ML-r²SCAN+rVV10 predicts that Ta (110) in contact with B-terminated ZrB₂ (0001) (remark: this method failed a lab check) has an interfacial work of separation of 6.6 J m-2.
ML-r²SCAN+rVV10 gives CuPd(110) on BeO(10−10) (wurtzite structure) (remark: this method failed a lab check) an interfacial work of separation of 0.9 J m-2.
ML-r²SCAN+rVV10 gives CuPd (110) in contact with Zr-terminated Zr₂SnC (0001) (remark: this method failed a lab check) an interfacial work of separation of 4.6 J m-2.
ML-r²SCAN+rVV10 predicts that Os (0001) in contact with Y₂O₃ (110) (remark: this method failed a lab check) has an interfacial work of separation of 1.5 J m-2.
ML-r²SCAN+rVV10 gives Ce (001) in contact with Mg-terminated KMgF₃ (001) (remark: this method failed a lab check) an interfacial work of separation of 0.7 J m-2.
ML-r²SCAN+rVV10 predicts that Os (0001) in contact with MgF₂ (110) (remark: this method failed a lab check) has an interfacial work of separation of 0.6 J m-2.
ML-r²SCAN+rVV10 gives Co (0001) in contact with SrF₂ (111) (remark: this method failed a lab check) an interfacial work of separation of 0.5 J m-2.
ML-r²SCAN+rVV10 predicts that TiAl (101) in contact with CaF₂ (110) (remark: this method failed a lab check) has an interfacial work of separation of 0.7 J m-2.
ML-r²SCAN+rVV10 gives CuPd(110) on ThO2(111) (fluorite structure) (remark: this method failed a lab check) an interfacial work of separation of 1.3 J m-2.
ML-r²SCAN+rVV10 predicts that Cu₃Au (111) in contact with brookite-structured TiO₂ (001) (remark: this method failed a lab check) has an interfacial work of separation of 0.9 J m-2.
ML-r²SCAN+rVV10 predicts that Cd (0001) in contact with IrO₂ (110) (remark: this method failed a lab check) has an interfacial work of separation of 2.0 J m-2.
ML-r²SCAN+rVV10 gives Pd (111) in contact with Si-terminated V₃Si (111) (remark: this method failed a lab check) an interfacial work of separation of 4.5 J m-2.
ML-r²SCAN+rVV10 predicts that NiAl (110) in contact with MgF₂ (110) (remark: this method failed a lab check) has an interfacial work of separation of 0.5 J m-2.
ML-r²SCAN+rVV10 gives Ag(111) on B-ended TiB2(0001) (aluminium diboride structure) (remark: this method failed a lab check) an interfacial work of separation of 2.8 J m-2.
ML-r²SCAN+rVV10 gives CuAu(101) on NiSi(011) (MnP structure) (remark: this method failed a lab check) an interfacial work of separation of 2.6 J m-2.
ML-r²SCAN+rVV10 gives RuAl(110) on Ti-ended Ti2SnC(0001) (211 MAX structure) (remark: this method failed a lab check) an interfacial work of separation of 5.0 J m-2.